Properties predicted by machine learning for known or invented materials (not calculations):

amorphous (Zr$_{0.56}$Ti$_{0.26}$Si$_{0.18}$)O$_2$ by ML-r²SCAN+rVV10 (remark: a learned potential made the glass) → formation energy -3.4 eV/atom
amorphous As39Se22Te25S14 by ML-r²SCAN+rVV10 (remark: a learned potential made the glass) → formation energy 0.0 eV/atom
amorphous SiN$_{0.099}$ (2.422 g/cc) by ML-r²SCAN+rVV10 (remark: a learned potential made the glass) → formation energy 0.1 eV/atom
amorphous Al$_{30.3}$La$_{15.6}$O$_{24.3}$N$_{29.7}$ by ML-r²SCAN+rVV10 (remark: a learned potential made the glass) → formation energy -2.3 eV/atom
amorphous Te90Zn10 oxide by ML-r²SCAN+rVV10 (remark: a learned potential made the glass) → formation energy -1.1 eV/atom
amorphous selenium-sulfur (55 at.% Se and 45 at.% S) by ML-r²SCAN+rVV10 (remark: a learned potential made the glass) → formation energy 0.1 eV/atom
amorphous Mo86Si10Ta4 by ML-r²SCAN (remark: a learned potential made the glass) → formation energy 0.2 eV/atom
amorphous P82Mo18 oxide by ML-r²SCAN+rVV10 (remark: a learned potential made the glass) → formation energy -2.2 eV/atom
amorphous Al-Ti-Sc-O (cation ratio Al:Ti:Sc = 75:15:10) by ML-r²SCAN+rVV10 (remark: a learned potential made the glass) → formation energy -3.3 eV/atom
amorphous Zr-Sn-Mg-O (cation ratio Zr:Sn:Mg = 49:28:23) by ML-r²SCAN+rVV10 (remark: a learned potential made the glass) → formation energy -3.0 eV/atom
amorphous Fe59P25Si16 by ML-r²SCAN (remark: a learned potential made the glass) → formation energy -0.1 eV/atom
amorphous magnesium-antimony-tellurium-selenium (30 at.% Mg, 27 at.% Sb, 25 at.% Te and 18 at.% Se) by ML-r²SCAN+rVV10 (remark: a learned potential made the glass) → formation energy -0.6 eV/atom